compound, symmetry, theory, direct absorption edge (α = 10 μm⁻¹) [eV]
RbAsPbBr₆, P312, ML-r2SCAN shifted to the HSE06 gap + SOC, 3.3
Zn₄Hf₃LaIO₁₁, P1, ML-r2SCAN shifted to the HSE06 gap, 5.1